Calculated results with some random noise added

According to approximate HSE06, N on O's site next to a vacancy of O in HfO2 (space group Pca21) (remark: a level of N_O–v_O may be missing) has a transition level below conduction band (0/-1) of 2 eV.